At the ML-r²SCAN and r²SCAN+rVV10 level, SrSi3P2Au6S15 (space group I-4m2) shows a high-frequency dielectric constant of 5.8.
According to ML-r²SCANh, Cd₃BeTe₄ (space group Amm2) has a high-frequency dielectric constant of 7.0.
According to ML-HSE, CsMgPO₄·6H₂O (space group Imm2) has a high-frequency dielectric constant of 2.2.
At the ML-HSE level, Cr₂PbTl₂O₈ (space group R-3m) shows a high-frequency dielectric constant of 4.6.